# ML estimates for possibly hypothetical materials

When Zr2V3SbO12 (Cm) is calculated with ML-r²SCAN+U, the formation energy from the elements is -2.72 eV per atom.
When Na2BaMgI6 (No. 7) is calculated with ML-r²SCAN, the shear modulus is 7.4 GPa.
We ran ML-r²SCAN+rVV10 on the PtTe/monolayer HfSe2 contact and found that its unrelaxed W_sep is 0.29 J/m2.
When a W antisite on the Sn site in stannous tungstate (No. 62) is calculated with ML-r²SCAN with HSE06 band edges (remark: further charges may be stable), the (+1/0) level relative to the valence band maximum is 2.53 eV.
When NaIr4B (No. 107) is calculated with ML-r²SCAN, the formation energy from the elements is 0.00 eV per atom.
When Ba2MgS2 (Ibam) is calculated with ML-r²SCAN, the bulk modulus B is 36.6 GPa.
When Ra2InSbO6 (No. 2) is calculated with ML-r²SCANh, the electronic dielectric constant is 4.13.
When N on O's site in SrAu2O4 (I41/a) is calculated with ML-HSE (remark: further charges may be stable), the (+1/0) level relative to the valence band maximum is 0.34 eV.